{"formula": "AgHf₂Se₂", "sg": "R-3m, #166", "xc": "ML-hybrid DFT (HSE06)", "predicted VBM–CBM gap [eV]": 0.00}
{"formula": "MoSe₂ monolayer in contact with PdBi₂", "xc": "ML-r2SCAN+rVV10", "unrelaxed work of adhesion [J/m²]": 0.36}